Surrogate-model predictions for known or invented materials (not first-principles results).

Calculations on the (111) surface of La5Al3Ti3O18 (C2/m) with ML-r²SCAN yield an ionization potential (IP) of 5.9 eV. With ML-r2SCAN with HSE06 band edges, we obtain for antisite Sc on the Nb sublattice in scandium niobate (C2/c, monoclinic) (in the growth that favours it most) (remark: further charges may be stable) an E_form (EF at midgap) of 0.1 eV. Calculations on R-3 MnTiO3(0001) on I41/amd NbBO4(110) with ML-r2SCAN+rVV10 (remark: this method failed a lab check) yield a work of separation (WoS) of 0.7 J/m2. With ML-r2SCAN+rVV10 with HSE06 band edges, we obtain for P on O's site in Sn2O3 (R-3) (in the growth that favours it most) (remark: further charges may be stable) an E_form (EF at midgap) of 2.4 eV. With ML-r2SCAN+rVV10, we obtain for 1L α-In2Se3 (tetrahedral In down)/Y (0001) a Wad (unrelaxed) of 5.8 J/m2. With an ML model of the study of adsorption in HSE06 (starting from r2SCAN+rVV10's structures), we obtain for a (111)-oriented Ca3AuN surface (Pm-3m, cubic) a HSE06-calculated oxygen adsorption energy ΔE_O of -1.9 eV. Calculations on a (0001)-oriented Al5SiP4 surface (R3m, rhombohedral) with an ML model of the study of adsorption in HSE06+D4 (starting from r2SCAN's structures) yield an E_ads of OH (HSE06+D4) of -1.4 eV. With ML-r²SCAN, we obtain for MoRu5Ga4 (P4/mmm, tetragonal) a bulk modulus B of 240 GPa. Calculations on Li6MnCo2Si2GeO12 (Pmn2_1, orthorhombic) with ML-r2SCAN+U and HSE06 yield an ion-clamped dielectric constant of 2.9. With an ML model of the study of adsorption in HSE06+D4 (starting from r2SCAN's structures), we obtain for a (001)-oriented Tb2Ni2Cd surface (Cmmm, orthorhombic) an E_ads of OH (HSE06+D4) of -2.3 eV. Calculations on Ir2CuSn (Fm-3m, cubic) with ML-PBEsol + SOC yield an electrical resistivity at 300 K of 7 μΩ·cm. With an ML model of a learned potential, we obtain for amorphous Ge0.31As0.28Te0.02S0.39 a density ρ of 3.7 g cm⁻³.